Approximate values from a learned model (not simulated directly):

Compound & Theory & Remark & Schottky barrier Φn [eV] \\
\hline
VSe2 contact to single-layer WSi2N4 & ML-r2SCAN+rVV10 with HSE06 band edges & this method failed a lab check & 2.17 \\
monolayer WSe2 on IrTe2 & ML-r2SCAN+rVV10 with HSE06 band edges & this method failed a lab check & 1.24 \\
TaN(110) contact to single-layer BiOCl & ML-r2SCAN+rVV10 with HSE06 band edges & this method failed a lab check & -0.07 \\
Pd(111) contact to single-layer GeS & ML-r2SCAN+rVV10 with HSE06 band edges & this method failed a lab check & 1.07 \\
monolayer MoS2 on Ni(100) & ML-r2SCAN+rVV10 with HSE06 band edges & this method failed a lab check & 0.82 \\
Al(100) contact to single-layer MoSSe (S side down) & ML-r2SCAN+rVV10 with HSE06 band edges & this method failed a lab check & 0.39 \\
HfTe2 contact to single-layer MoSSe (Se side down) & ML-r2SCAN+rVV10 with HSE06 band edges & this method failed a lab check & 1.21 \\
NbC(100) contact to single-layer ZrS2 & ML-r2SCAN+rVV10 with HSE06 band edges & this method failed a lab check & 0.31 \\
monolayer PdSe2 on Ru(11-20) & ML-r2SCAN+rVV10 with HSE06 band edges & this method failed a lab check & 1.23 \\
HfN(100) contact to single-layer α-In2Se3 (tetrahedral In down) & ML-r2SCAN+rVV10 with HSE06 band edges & this method failed a lab check & 0.02 \\
Cu(100) contact to single-layer antimonene & ML-r2SCAN+rVV10 with HSE06 band edges & this method failed a lab check & 0.74 \\
Cu(100) contact to single-layer Bi2Se3 & ML-r2SCAN+rVV10 with HSE06 band edges & this method failed a lab check & -0.80 \\